a-Ge0.78Sb0.22
functional: ML-r²SCAN+D3
remark: a learned potential made the glass
formation energy E_f: -0.06 eV per atom

ScN(100) (Fm-3m)/SrZrN2(10-14) (R-3m) interface
functional: ML-r²SCAN+rVV10
remark: this method failed a lab check
separation work: 1.07 J/m²

Ge2Pt2Si [P41, no. 76]
functional: ML-r2SCAN
free-carrier plasma frequency: 3.32 eV

Ba2PbZrO6 [R-3], (02-21) surface
functional: ML-r²SCAN+U
ionization energy: 4.88 eV

Cd6Nd2S9 [P31m, no. 157], point defect C_S
functional: ML-HSE06
remark: further charges may be stable; 4f levels left out
(0/-1) level relative to the valence band maximum: 1.44 eV

Au2Zn3(101) [Cmcm, no. 63]
functional: an ML model of the study of adsorption in HSE06 (starting from r²SCAN's structures)
hydrogen adsorption energy calculated with the HSE06 hybrid functional: 0.17 eV

ZnCdSe (25% Zn)/InAlAs (12.5% In) interface grown on GaAs0.25P0.75(110)
functional: ML-HSE06 with spin–orbit coupling
remark: this method failed a lab check
CBM of In0.125Al0.875As relative to Zn0.25Cd0.75Se: 0.51 eV

Cd(0001) in contact with SrO(110)
functional: ML-r²SCAN+rVV10 with HSE06 band edges
n-SBH: 1.53 eV

Bi5In3NaSr2 [Pmmm, no. 47]
functional: ML-r²SCAN+rVV10
predicted band gap: 0.00 eV

AlGaN (75% Al)/Mg0.25Cd0.125Zn0.625O interface grown on Mg0.0625Zn0.9375O(0001)
functional: ML-HSE06 with spin–orbit coupling
remark: this method failed a lab check
VBM of Al0.75Ga0.25N relative to Mg0.25Cd0.125Zn0.625O: -0.16 eV

amorphous Sb92Mg8 oxynitride with 18% N
functional: ML-r2SCAN
remark: a learned potential made the glass
predicted band gap including tail states: 2.17 eV

Rb3LiCd2Br4Cl4 [Ama2]
functional: ML-r²SCAN+rVV10
electron effective mass m*: 0.49 m_0

Ru(10-10)/monolayer arsenene junction
functional: ML-r²SCAN+rVV10 with HSE06 band edges
remark: this method failed a lab check
n-SBH: 0.96 eV

In3N5W [P2/m, no. 10]
functional: ML-r2SCAN
high-frequency dielectric constant ε∞ (r2SCAN): 7.63

Al [P63/mmc], dilute Mo solute
functional: ML-r2SCAN
solution energy referenced to the solute's elemental chemical potential: -0.71 eV

amorphous Si70Al30 oxynitride with 64% N
functional: ML-r²SCAN with HSE06's shift
remark: a learned potential made the glass; this method failed a lab check
predicted Tauc gap: 4.94 eV

AsCaGa(100) [Pnma, no. 62]
functional: ML-r2SCAN
surface energy: 0.67 J/m²

CuF8GaLi2Mg [C2/c, no. 15]
functional: ML-r2SCAN
electron effective mass m*: 0.64 m_0

FeO10Pd9(001) [P2/m, no. 10]
functional: ML-r2SCAN
surface energy: 1.37 J/m²

Ag2CaSe4Si [I222, no. 23]
functional: ML-r²SCANh
high-frequency dielectric constant: 6.55

amorphous B0.7Si0.3O1.65 on InAs
functional: ML-r²SCAN with hybrid band edges
remark: a learned potential made the glass; this method failed a lab check
conduction-edge offset (B0.7Si0.3O1.65 relative to InAs): 5.11 eV

Mg2O8Ti3 [P63mc, no. 186], point defect Nb_Ti
functional: ML-HSE06
remark: further charges may be stable
(0/-1) level relative to the valence band maximum: 4.26 eV

Ca6In2N(110) [Fm-3m, no. 225]
functional: ML-r2SCAN
WF: 2.96 eV

P4/nmm BiOI(001) on I-42d CuGaSe2(101)
functional: ML-r²SCAN+rVV10 with HSE06 band edges
VBM of BiOI relative to CuGaSe2: -1.54 eV

a-SiNH (atomic ratio Si:N:H = 44:5:51, density 1.900 g/cm³)
functional: ML-r²SCAN+rVV10
remark: a learned potential made the glass
ΔEf: 0.05 eV per atom

amorphous zirconium aluminum hafnium oxynitride (Zr0.61Al0.2Hf0.19O0.797N0.735)
functional: ML-r²SCAN+rVV10
remark: a learned potential made the glass
elastic modulus (E): 155 GPa

CdGa4Sb4Se [R3m, no. 160], point defect Si_Ga
functional: ML-r²SCAN+rVV10 with HSE06 band edges
remark: further charges may be stable
(+1/0) level relative to the valence band maximum: 0.80 eV

Fe(110) in contact with YVO4(110)
functional: ML-r²SCAN+rVV10 with HSE06 band edges
n-SBH: 0.41 eV

GdNi(110) [Pm-3m, no. 221]
functional: an ML model of the study of adsorption in HSE06+D4 (starting from r²SCAN+rVV10's structures)
adsorption energy of sulfur from HSE06 with the D4 dispersion correction: -3.23 eV

AlGaAs2(001)–ScRh3 interface
functional: ML-r2SCAN
interfacial energy γ: -0.04 J/m²

Co2Ru2Sc3Zn [P-1, no. 2]
functional: ML-r2SCAN
ΔHf: -0.34 eV per atom

Re4Ta3Zr [Im-3m, no. 229]
functional: ML-r2SCAN
bulk elastic modulus: 276 GPa